Output of a DFT surrogate for possibly hypothetical materials (not simulated directly).

| crystal | symmetry | case | functional | remark | result |
|---|---|---|---|---|---|
| non-crystalline Hf0.58Zr0.42OxNy (N/(N+O) = 0.5) | - | - | ML-r2SCAN with HSE06's shift | a learned potential made the glass; this method failed a lab check | predicted Tauc-plot optical bandgap 3.07 eV |
| Nd2PrCsSO4 | Pca21, No. 29 | - | ML-DFT-r2SCAN | - | Tr(κL)/3 of the isotopically pure material at 300 K (BTE, r2SCAN functional) 3.00 W/mK |
| HfZnN2 | P3m1, No. 156 | - | ML-r2SCAN+rVV10 | - | K0 206 GPa |
| MnMo6Ge | Fm-3m | - | ML-DFT-r2SCAN | - | predicted E_gap 0.00 eV |
| AuAgCu4 | F-43m, No. 216 | (110) facet | ML-DFT-r2SCAN | - | surface energy 1.45 J/m2 |
| 1L phosphorene in contact with AuIn2(111) | - | - | ML-r2SCAN+rVV10 with HSE06 band edges | this method failed a lab check | n-SBH 0.37 eV |
| V2MnGa | Immm | - | ML-DFT-r2SCAN | - | bare plasma frequency ωpl 3.30 eV |
| amorphous Fe57P14Ni29 | - | - | ML-DFT-r2SCAN | a learned potential made the glass; the modulus is about 15% above a fully relaxed glass's | Young's modulus 137 GPa |
| non-crystalline Si0.57P0.29Ti0.14O2.145 | - | - | ML-r2SCAN+rVV10 | a learned potential made the glass | Young's modulus 61 GPa |
| NbIn2O5 | Pnma, No. 62 | (001) facet | ML-DFT-PBEsol | - | surface energy 0.60 J/m2 |
| ordered Cd0.2Zn0.8Se | I-4m2, No. 119 | Al atom occupying a Zn lattice site (Al(Zn)) | ML-r2SCAN with HSE06 band edges | further charges may be stable | (+1/0) thermodynamic transition level above the valence band edge 2.08 eV |
| Zn2Fe2O5 | R3m | neutral O vacancy, O-rich | ML-DFT-r2SCAN | - | formation enthalpy 3.56 eV |
| NbCuO3 | R-3, No. 148 | N atom occupying an O lattice site (N(O)), in the growth that favours it most | ML-r2SCAN with HSE06 band edges | further charges may be stable | formation energy (EF = Eg/2) 2.54 eV |
| VIn2SiSnTe6 | P-3m1, No. 164 | - | ML-r2SCAN+rVV10 | - | K0 29.1 GPa |
| Ti4Zr4Pb7CaO24 | Fmm2, No. 42 | - | ML-DFT-r2SCAN | - | total (electronic + ionic) dielectric constant 89 |
| amorphous Ge30Si15Se55 | - | - | ML-r2SCAN+rVV10 | a learned potential made the glass | Young's modulus 23.1 GPa |